Crystal & Space group & Functional & Reflectance at 633 nm [%] \\
\hline
ZrTl2Pt6RhW2 & C2/m & ML-r²SCAN & 57 \\
Zr$_{2}$NiAg & Pmma & ML-r²SCAN & 55 \\
Y8Al21Cu3Ir2 & P4/n & ML-r²SCAN & 57 \\
Ru$_{2}$VZn & P4/mmm & ML-r²SCAN & 62 \\